Estimated by a model fitted to DFT

Q: What does estimated HSE06 give for the Si_C substitutional defect directly beside one Te atom in place of a host C atom in diamond?
A: The energy released by the reaction Si_C(0) + Te_C(+2) → Si_C–Te_C(+2) is -1.25 eV.

Q: What does surrogate HSE06 give for a nearest-neighbor pair of interstitial Fe and In substituting for Al in 2H-AlN?
A: The charge-conserving binding energy for In_Al(0) + Fe_i(+2) → In_Al–Fe_i(+2) is 0.09 eV.